Estimates for ideal, clean interfaces

## I4/mcm Mo2B(001) on F-43m ZnS(100)
ML-r²SCAN+rVV10 results
remark: this method failed a lab check: work of separation
interfacial work of separation: 2.8 J/m^2

## film of CuAl(11-2) on Fe(100)
ML-r²SCAN+rVV10 results
interfacial work of separation: 3.7 J/m^2